Surrogate-model predictions

According to estimated r²SCAN+rVV10, Ru(10-10) deposited on Ba2ZnBi2(110) (remark: this method failed a lab check: work of separation) has an ideal work of separation (W_sep) of 1.9 J m-2.

At the estimated r²SCAN+rVV10 level, MoP(10-11) deposited on VN(100) shows an ideal work of separation (W_sep) of 2.3 J m-2.

According to estimated r²SCAN+rVV10, ZrNi3(0001) deposited on YCo5(11-21) has an ideal work of separation (W_sep) of 3.9 J m-2.

At the estimated r²SCAN+rVV10 level, PaAs2(001) deposited on CoB(210) shows an ideal work of separation (W_sep) of 2.2 J m-2.

According to estimated r²SCAN+rVV10, KPrS2(10-14) deposited on BaBiO3(111) has an ideal work of separation (W_sep) of 1.1 J m-2.

At the estimated r²SCAN+rVV10 level, Ho(10-10) deposited on Lu2Si2O7(110) (remark: this method failed a lab check: work of separation) shows an ideal work of separation (W_sep) of 1.4 J m-2.

According to estimated r²SCAN+rVV10, YSe(100) deposited on YbIn(110) has an ideal work of separation (W_sep) of 1.1 J m-2.

According to estimated r²SCAN+rVV10, VIr3(110) deposited on Sr3Ti2O7(001) (remark: this method failed a lab check: work of separation) has an ideal work of separation (W_sep) of 1.4 J m-2.

At the estimated r²SCAN+rVV10 level, CoAsS(100) deposited on Cu2ZnSnS4(100) shows an ideal work of separation (W_sep) of 1 J m-2.

According to estimated r²SCAN+rVV10, a Pt(001) coating on Nb-ended NbB2(0001) (remark: this method has passed no lab check, and failed one on pairs that react) has a separation work of 6.9 J m-2.

At the estimated r²SCAN+rVV10 level, Fm-3m Co(100) on I41/amd ThCl4(100) (remark: this method failed a lab check: work of separation) shows an ideal work of separation (W_sep) of 0.4 J m-2.

At the estimated r²SCAN+rVV10 level, Ru(10-11) deposited on NiB(010) shows an ideal work of separation (W_sep) of 3.8 J m-2.

At the estimated r²SCAN+rVV10 level, NbIr3(111) deposited on TiO2(101) (P42/mnm) (remark: this method failed a lab check: work of separation) shows an ideal work of separation (W_sep) of 2.3 J m-2.

According to estimated r²SCAN+rVV10, HgCdO2(100) deposited on Sc2Te3(001) has an ideal work of separation (W_sep) of 1.1 J m-2.

At the estimated r²SCAN+rVV10 level, NbRu(110) deposited on Ba2PbO4(001) (remark: this method failed a lab check: work of separation) shows an ideal work of separation (W_sep) of 3.3 J m-2.

According to estimated r²SCAN+rVV10, ZrN(100) deposited on BaPd(010) has an ideal work of separation (W_sep) of 0.8 J m-2.

According to estimated r²SCAN+rVV10, I4/mcm CoSn2(100) on R-3c Ni3C(01-12) has an ideal work of separation (W_sep) of 3.1 J m-2.

At the estimated r²SCAN+rVV10 level, Pt2Si(100) deposited on monoclinic Al2O3(100) (remark: this method failed a lab check: work of separation) shows an ideal work of separation (W_sep) of 0.5 J m-2.

According to estimated r²SCAN+rVV10, TiN(100) deposited on CaAgAs(10-10) (remark: this method failed a lab check: work of separation) has an ideal work of separation (W_sep) of 1.1 J m-2.

According to estimated r²SCAN+rVV10, Ag2GeS3(100) deposited on SrNiF6(10-10) has an ideal work of separation (W_sep) of 0.4 J m-2.

At the estimated r²SCAN+rVV10 level, ZrNi3(10-10) deposited on BaI2(100) (remark: this method failed a lab check: work of separation) shows an ideal work of separation (W_sep) of 0.9 J m-2.

According to estimated r²SCAN+rVV10, ScAl3(110) deposited on AgAlSe2(101) (remark: this method failed a lab check: work of separation) has an ideal work of separation (W_sep) of 1.6 J m-2.

According to estimated r²SCAN+rVV10, Nb5Te4(100) deposited on Sr2GeSe4(100) (remark: this method failed a lab check: work of separation) has an ideal work of separation (W_sep) of 0.6 J m-2.

According to estimated r²SCAN+rVV10, a Rh(001) coating on Mo-ended MoB2(0001) (remark: this method has passed no lab check, and failed one on pairs that react) has a separation work of 6.1 J m-2.

At the estimated r²SCAN+rVV10 level, Nb3B4(001) deposited on Si(110) (remark: this method failed a lab check: work of separation) shows an ideal work of separation (W_sep) of 3.9 J m-2.

At the estimated r²SCAN+rVV10 level, a Ru(0001) coating on Ti-ended Ti3AlC2(0001) (remark: this method has passed no lab check, and failed one on pairs that react) shows a separation work of 5.5 J m-2.

According to estimated r²SCAN+rVV10, Ti2AlC(0001) deposited on Pt2Si(100) has an ideal work of separation (W_sep) of 4.7 J m-2.

At the estimated r²SCAN+rVV10 level, YB2(10-11) deposited on PtS(101) (remark: this method failed a lab check: work of separation) shows an ideal work of separation (W_sep) of 2.7 J m-2.

According to estimated r²SCAN+rVV10, Nb3Si2(100) deposited on CaBr2(100) (remark: this method failed a lab check: work of separation) has an ideal work of separation (W_sep) of 0.7 J m-2.

At the estimated r²SCAN+rVV10 level, FeRh(110) deposited on SnSe(100) (Pnma) (remark: this method failed a lab check: work of separation) shows an ideal work of separation (W_sep) of 1.6 J m-2.

According to estimated r²SCAN+rVV10, LuS(100) deposited on NdS(100) has an ideal work of separation (W_sep) of 0.8 J m-2.

According to estimated r²SCAN+rVV10, YZn(100) deposited on NaF(100) (remark: this method failed a lab check: work of separation) has an ideal work of separation (W_sep) of 0.5 J m-2.